Q: What does ML-DFT-r2SCAN give for Li4GaRhO8 (No. 65)?
A: The phonon cutoff frequency is 765 1/cm.

Task: estimate the ML-DFT-r2SCAN result for HfIr (No. 221).
Answer: phonon cutoff frequency 165 1/cm

Task: estimate the ML-DFT-r2SCAN result for Cs2LiSc3F12 (No. 36).
Answer: phonon cutoff frequency 641 1/cm

Q: What does ML-r2SCAN+rVV10 give for Y2GeS4 (No. 227)?
A: The phonon cutoff frequency is 330 1/cm.

Task: estimate the ML-r2SCAN+rVV10 result for Tl6Se3Te2 (No. 166).
Answer: phonon cutoff frequency 149 1/cm

Q: What does ML-r2SCAN+rVV10 give for Tl8Se3SBr18O6 (No. 43)?
A: The phonon cutoff frequency is 830 1/cm.

Task: estimate the ML-DFT-r2SCAN result for MgSi2 (No. 96).
Answer: phonon cutoff frequency 461 1/cm

Task: estimate the ML-DFT-r2SCAN result for GdBiO3 (No. 148).
Answer: phonon cutoff frequency 591 1/cm